GaCa3Si3N7 in R-3m was studied in ML-r²SCAN, where its bulk modulus equals 176 GPa.
Ti(0001)/1L-BiOBr was studied in ML-r2SCAN+rVV10, where its unrelaxed work of separation equals 2.52 J/m².
Within ML-r²SCAN, the (Al_Ca + Ca_Al) defect complex in AlCaON in Pmc2_1 (charge: 0) is found to have an energy to exchange two nearby atoms of 3.25 eV.
Ru2KCs3O8 in P-3m1 was studied in ML-HSE06, where its predicted band gap equals 2.64 eV.
Dy10Te7S7O36 in Pca2_1 was studied in ML-r²SCAN, where its shear modulus equals 42.8 GPa.
Within ML-r²SCAN, a-Fe59Zr15Sr12P14 (remark: a learned potential made the glass; the modulus is about 15% above a fully relaxed glass's) is found to have a Young's modulus of 82 GPa.
Within ML-r²SCAN, SmMnGeTeF9 in P42/mmc (at 300 K) is found to have an isotopically pure lattice thermal conductivity of 1.65 W/(m K).
I on Se's site in BiRhSe in P213 was studied in ML-HSE06 (remark: further charges may be stable), where its transition level above valence band (+1/0) equals 0.69 eV.
InPd2Zr2 in P4_2/mnm was studied in ML-r²SCAN, where its bulk modulus equals 138 GPa.
Within ML-r²SCAN, V3Be on amorphous ZrO2 (remark: a learned potential made the glass) is found to have a unrelaxed work of separation of 3.73 J/m².
Within ML-r2SCAN+rVV10, Lu4Y4At3Br3F2(112) in P4/nmm is found to have a surface energy of 0.41 J/m².
the BiScO3/BaHfxSn1−xO3 (x = 0.75) heterojunction, pseudomorphic on Ca0.5Pb0.5SnO3(001) was studied in an ML model of a dielectric-dependent hybrid + spin-orbit coupling (remark: this method failed a lab check), where its hole barrier from the first layer into the second equals 1.29 eV.